Estimated by a model fitted to DFT

Task: estimate the ML-estimated r2SCAN+rVV10 result for the NdCd(100) (Pm-3m)/AgScSe2(10-14) (P-3m1) interface (remark: this method failed a lab check: work of separation).
Answer: work of separation 2.07 J/m²

Task: estimate the ML-estimated r2SCAN+rVV10 result for P63/mmc La(0001) on Pnma NiSi(011).
Answer: work of separation 3.18 J/m²

Q: What does ML-estimated r2SCAN+rVV10 give for the TiN(100) (Fm-3m)/K2SnCl6(100) (Fm-3m) interface (remark: this method failed a lab check: work of separation)?
A: The work of separation is 0.28 J/m².

Q: What does ML-estimated r2SCAN+rVV10 give for the BaAgSb(10-12) (P6_3/mmc)/ZnF2(100) (P4_2/mnm) interface?
A: The work of separation is 0.93 J/m².